Estimates, from a fitted model

Columns: ML-estimated Poisson ratio; ML-estimated atomic volume [Å³]; ML-estimated highest phonon frequency [cm⁻¹]; ML-estimated polycrystalline shear modulus [GPa]; ML-estimated temperature of fusion [kelvin]
Fe₅Pd | 0.31 12.72 300 69 1600
Y0.6Er0.4 | 0.25 31.9 140 25.4 1600
monoclinic Ni(NO₃)₂·2H₂O (space group P2₁/c) | 0.27 9.59 3300 16.8 530
N₃Si₀.₃₄Ge₀.₆₆C₂ | 0.25 14.46 2000 32.7 920
K2Ca2W3O12 | 0.28 16.35 980 21.7 1300
Re₂Ti | 0.33 15.40 300 102 2800
Ge₂Na₂O₅ | 0.27 13.84 920 29.8 1200
Ni₄Sb₂.₇Sn₉.₃ | 0.30 21.8 210 38.5 910
C₁₈La₁₁Ni₃ | 0.30 16.49 1300 47.0 1900
O3Sn7Ti6V4 | 0.26 16.06 440 64 1600
B₆As₀.₁P₀.₉ | 0.12 8.84 1000 194 2400
AlCo₂Mg | 0.22 12.78 390 89 1500
H₂Mg₀.₉₉Mn₀.₀₁O₂ | 0.17 8.19 4000 36.9 1000
AlNNb₂ | 0.24 13.78 600 112 2200
CS | 0.31 24.1 1500 2.69 220
Ti₂AlC₀.₇N₀.₃ | 0.19 13.58 660 118 2300
Zr₀.₈As₀.₂ | 0.28 21.0 270 59 2000
monoclinic AgCeH₃N₆ (space group C2/c) | 0.33 11.86 3100 16.3 690
cubic Ni₄Sb₇.₆₅Sn₄.₃₅ (space group Im3̄) | 0.27 22.9 210 40.7 950
As₂C₃Ti₃Zr₂ | 0.23 13.85 610 112 2500
Mn₀.₉₇₅Te₀.₇₅₉₄Pd₁.₀₁₂₅O₀.₂₅₃₁ | 0.38 18.51 300 22.3 1200
LaFe2.26Ga9.74 | 0.26 16.88 290 52 1100
H1.88F0.12 | 0.28 11.54 3700 1.60 45
HfMgN₄Zr₄ | 0.24 13.74 560 117 2600